Crystal	Functional	Remark	Estimated E_g excluding tail states [eV]
amorphous germanium-silicon-arsenic-selenium-sulfur (27 at.% Ge, 20 at.% Si, 16 at.% As, 7 at.% Se and 30 at.% S)	ML-hybrid DFT (HSE06)	a learned potential made the glass	1.98
amorphous silicon-arsenic-selenium-sulfur (6 at.% Si, 47 at.% As, 21 at.% Se and 26 at.% S)	ML-r²SCAN+D3	a learned potential made the glass	1.80